# Neural-network predictions for real and hypothetical materials (not simulated directly)

ML-r2SCAN+rVV10 run on Nd6AgTe11IrO44 (#12) finished: ΔH_f = -1.7 eV/atom